Estimates, from a fitted model

Does anyone have the ML-estimated ionisation energy of Zn0.57Sn1.43N2 handy?
It's 6.05 electron volts.

Does anyone have the ML-estimated atomic volume Ω of Co2PbYb handy?
It's 16.42 Å³ per atom.

Does anyone have the ML-estimated band-gap energy of Ge0.51Sn0.49S handy?
It's 1.2 eV.

Does anyone have the ML-estimated incompressibility of Ti6As3H8C17 handy?
It's 27.3 GPa.